Surrogate-model predictions

baddeleyite (zirconia), Ba-on-Zr substitution complexed with a Sc-on-Zr substitution by estimated HSE06 → Eb for Ba_Zr⁰ + Sc_Zr⁻ -> (Ba_Zr–Sc_Zr)⁻ (positive means attraction) 0.71 eV
β-Ga2O3 (C2/m), Nb on Ga's site next to P on O's site by ML-predicted HSE06 → Eb for Nb_Ga²⁺ + P_O⁻ -> (Nb_Ga–P_O)⁺ (positive means attraction) 1.25 eV
cubic diamond (carbon), Se at a substitutional site complexed with interstitial Na by estimated HSE06 → Eb for neutral defects (positive means attraction) 1.22 eV
zinc-blende gallium antimonide, Ca-on-Ga substitution complexed with interstitial Li by ML-HSE06 → Eb for Fermi level at the conduction band minimum (positive means attraction) 0.38 eV